crystal; method; predicted second layer's gap [eV]
In0.8125Al0.1875P/ZnS0.5625Te0.4375 on InP(001); ML-HSE06 with spin–orbit coupling; 1.90
Ga0.8125In0.1875N–In0.25Al0.375Ga0.375N heterointerface, pseudomorphic on GaN(0001); ML-HSE06 with spin–orbit coupling; 2.95